According to ML-HSE06, trigonal BaGa₃H₉Rb₂ in P3̄1m has an estimated band gap of 3.35 eV.
At the ML-HSE06 level, orthorhombic GeIn₂SnSr₃ in Imm2 shows an estimated band gap of 0.00 eV.
According to ML-HSE06, rhombohedral S₈TiZr₃ in R3̄m has an estimated band gap of 1.25 eV.
At the ML-GW (G0W0 from r2SCAN) level, Ba2MgAs2 in Cmc21 shows an estimated band gap of 1.82 eV.